Estimates, from a fitted model

Columns: ML-estimated modulus of rigidity [GPa]; ML-estimated microhardness [GPa]; ML-estimated volume per atom [Å³]; ML-estimated enthalpy of formation from the elements [eV atom⁻¹]
Na3PrC3O9 25.1 2.65 12.22 -2.2
Fe5YO9 (Cmc2_1, orthorhombic) 70 8.8 10.93 -2.1
MnNi1.74Cu0.26Sb 36.3 3.08 14.26 -0.27
Ga8MnTe4Se9 19.0 2.46 27.4 -0.69
CaBMo 51 6.3 17.95 -0.24
EuGd2Se4 29.6 2.23 26.5 -2.2
ZrCo0.85Ni0.15 40.4 6.4 16.40 -0.40
NbVAg 56 2.87 16.27 0.09
Fe2.925Ca0.081Cu0.0041Mg0.0649Al1.9Si3O12 94 13.9 9.57 -2.8
Ti3NiO7 76 9.2 11.02 -2.9
ZrC0.8352N0.0348 151 19.9 13.71 -1.1
Ca3Al2Ti3O12 102 13.4 10.95 -3.4
Gd3TmZn 23.3 1.16 28.7 -0.21
EuRh4 68 2.53 16.95 -0.28
Cr7Ge 115 10.3 12.04 -0.05
C4N5 8.5 4.25 13.92 0.51